Within ML-r2SCAN+rVV10 with HSE06 band edges, the Rh(111)–1L-SnS interface (remark: this method failed a lab check) is found to have a Schottky barrier Φ_n of 0.78 eV. amorphous Ga21Ge22Se46S11 was studied in ML-r2SCAN+D3 (remark: a learned potential made the glass), where its ΔE_f equals -0.39 eV atom⁻¹. Within ML-r2SCAN with HSE06 band edges, a native In interstitial in In3AlP4 (space group P-43m, No. 215) (remark: further charges may be stable) is found to have a donor level (+1/0) above E_v of 1.98 eV. La8Ca2Ga (space group C2/m, No. 12) was studied in ML-r2SCAN, where its ΔH_f equals -0.08 eV atom⁻¹.